# ML estimates for materials that may not exist

According to ML-r2SCAN, a-AlOxNy (O:N = 87:13) (remark: a learned potential made the glass) has a static dielectric constant ε_0 of 8.8.
At the ML-r2SCAN+rVV10 level, amorphous In19Zr7As67Se7 (remark: a learned potential made the glass) shows a ρ of 5.52 g cm⁻³.
According to ML-r2SCAN+U, Sr₃CrTa₂O₉ (space group P3̄m1, no. 164) has an estimated band gap of 0.00 eV.
According to ML-r2SCAN+rVV10 with HSE06 band edges, iridium(001)/hafnium germanate (001) has an n-type barrier height of 2.46 eV.
At the ML-PBEsol level, TiAl₂Mo₄PbC₄ (space group Cmm2, no. 35) shows an intrinsic resistivity at 300 K of 42.6 uOhm cm.
At the ML-HSE06 + SOC level, the GaAs₁₋ₓSbₓ (x = 0.3125)/Ge₁₋ₓSnₓ (x = 0.03125) interface, strained to GaAs (001) (remark: this method failed a lab check) shows a conduction band lineup (Ge₀.₉₆₈₇₅Sn₀.₀₃₁₂₅ measured from GaAs₀.₆₈₇₅Sb₀.₃₁₂₅) of -0.09 eV.
At the ML-r2SCAN+rVV10 level, Sb₂XeF₁₄ (space group P1̄, no. 2) shows an effective mass of electrons of 8.3 m_e.
According to ML-HSE06, KAg₃Mn(CN)₆ (space group P312, no. 149) has an estimated band gap of 3.39 eV.
According to ML-r2SCAN+rVV10, amorphous Co55Ba21Hf12Sr12 oxide (remark: a learned potential made the glass) has a ρ of 5.83 g cm⁻³.
At the ML-r2SCAN with HSE06 band edges level, niobium-site titanium (Ti_Nb) in LuNbO₄ (lutetium niobate) (space group I4₁/a, no. 88) (at the defect's most favorable μ limit) (remark: further charges may be stable) shows an E_form (E_F at midgap) of -0.50 eV.
At the ML-r2SCAN+U level, CoSnF₆ (space group P1̄, no. 2) (absolute temperature 300 K) shows a lattice thermal conductivity without isotope scattering of 4.5 W/(m K).
At the ML-HSE06 level, antisite nitrogen on the carbon sublattice (N_C) in LiB₂C₅N (space group Pnma, no. 62) (remark: further charges may be stable) shows a (-/0) CTL above the VBM of 1.78 eV.
According to ML-r2SCAN, a-Mg₀.₄₅Si₀.₃₉La₀.₁₆O₁.₄₇ (remark: a learned potential made the glass) has a ΔE_f of -3.09 eV/atom.
According to ML-r2SCAN, amorphous Al55Mg36Ti9 oxide (remark: a learned potential made the glass) has a ΔE_f of -3.04 eV/atom.
At the ML-r2SCAN+rVV10 with HSE06 band edges level, copper(001)/brookite-type titanium dioxide (001) shows an n-type barrier height of 0.51 eV.
At the ML-HSE06 level, Ga4GeSe7 (space group Pc) shows an estimated band gap of 2.52 eV.